Surrogate-model predictions

At the ML-estimated r2SCAN+rVV10 level, Hf2Te(100) [C2/m] on an YH2(110) [Fm-3m] substrate shows a work of separation (WoS) of 1.48 J/m^2.
According to ML-estimated r2SCAN+rVV10, Pt(100) [Fm-3m] on a PdCoO2(01-12) [R-3m] substrate has a work of separation (WoS) of 2.43 J/m^2.
According to ML-estimated r2SCAN+rVV10, NiSi(111) [Pnma] on a CuAl(001) [C2/m] substrate has a work of separation (WoS) of 3.41 J/m^2.
According to ML-estimated r2SCAN+rVV10, MgCu2(110) [Fd-3m] on a GaAsO4(01-12) [P3121] substrate (remark: this method failed a lab check: work of separation) has a work of separation (WoS) of 1.91 J/m^2.
According to ML-estimated r2SCAN+rVV10, ZrW2(111) [Fd-3m] on a Te2O5(001) [P21] substrate (remark: this method failed a lab check: work of separation) has a work of separation (WoS) of 5.35 J/m^2.
According to ML-estimated r2SCAN+rVV10, the scheelite-type BaWO4(101)–Mg(0001) interface (remark: this method failed a lab check: a work of adhesion's change between two substrates) has an interfacial cleavage energy of 0.4 J/m^2.
According to ML-estimated r2SCAN+rVV10, Ta4N5(001) [I4/m] on a TmAu(110) [Pm-3m] substrate has a work of separation (WoS) of 2.62 J/m^2.
According to ML-estimated r2SCAN+rVV10, P63/mmc Ru(10-10) on Fm-3m Ag(110) has a work of separation (WoS) of 2.88 J/m^2.
At the ML-estimated r2SCAN+rVV10 level, Rh(100) [Fm-3m] on a La4Ti3O12(10-14) [R-3] substrate (remark: this method failed a lab check: work of separation) shows a work of separation (WoS) of 1.44 J/m^2.
According to ML-estimated r2SCAN+rVV10, Ti(10-11) [P63/mmc] on a LiPd(10-10) [P-6m2] substrate has a work of separation (WoS) of 4.06 J/m^2.
According to ML-estimated r2SCAN+rVV10, VTc(110) [Pm-3m] on a TiO2(110) [P42/mnm] substrate (remark: this method failed a lab check: work of separation) has a work of separation (WoS) of 2.23 J/m^2.
According to ML-estimated r2SCAN+rVV10, Ag2ZnSnS4(001) [I-42m] on a MoS2(0001) [P63/mmc] substrate has a work of separation (WoS) of 0.4 J/m^2.
At the ML-estimated r2SCAN+rVV10 level, MnPt(101) [P4/mmm] on a MnAs(10-10) [P63/mmc] substrate shows a work of separation (WoS) of 2.17 J/m^2.
According to ML-estimated r2SCAN+rVV10, FeAl6(001) [Cmcm] on an Ag3PS4(010) [Pmn21] substrate (remark: this method failed a lab check: work of separation) has a work of separation (WoS) of 1.67 J/m^2.
At the ML-estimated r2SCAN+rVV10 level, Pnma NiSi(001) on Fm-3m Pb(100) shows a work of separation (WoS) of 1.62 J/m^2.
At the ML-estimated r2SCAN+rVV10 level, TaO2(100) [P42/mnm] on a ZrH2(101) [I4/mmm] substrate shows a work of separation (WoS) of 1.62 J/m^2.
According to ML-estimated r2SCAN+rVV10, Fm-3m Rh2P(100) on Fm-3m NaCl(110) (remark: this method failed a lab check: work of separation) has a work of separation (WoS) of 0.88 J/m^2.
At the ML-estimated r2SCAN+rVV10 level, the MnP-type NiSi(210)–Ti(0001) interface (remark: this method has passed no lab check, and failed one on pairs that react) shows an interfacial cleavage energy of 4.38 J/m^2.
At the ML-estimated r2SCAN+rVV10 level, ZrB2(0001) [P6/mmm] on a LaRu2(100) [Fd-3m] substrate shows a work of separation (WoS) of 4.98 J/m^2.
According to ML-estimated r2SCAN+rVV10, the La-ended X1 oxyorthosilicate-type La2SiO5(010)–CuZn(110) interface (remark: this method failed a lab check: a work of adhesion's change between two substrates) has an interfacial cleavage energy of 0.88 J/m^2.
According to ML-estimated r2SCAN+rVV10, P4/mmm MnPt(001) on I41/amd Sn(100) has a work of separation (WoS) of 2.78 J/m^2.
At the ML-estimated r2SCAN+rVV10 level, NiGe(001) [Pnma] on a MgB4(001) [Pnma] substrate (remark: this method failed a lab check: work of separation) shows a work of separation (WoS) of 2.59 J/m^2.
At the ML-estimated r2SCAN+rVV10 level, CrB4(100) [Pnnm] on a ScRh3(100) [Pm-3m] substrate shows a work of separation (WoS) of 6.07 J/m^2.
According to ML-estimated r2SCAN+rVV10, P63/mmc AlTi4N3(0001) on Fm-3m K2O(111) (remark: this method failed a lab check: work of separation) has a work of separation (WoS) of 0.66 J/m^2.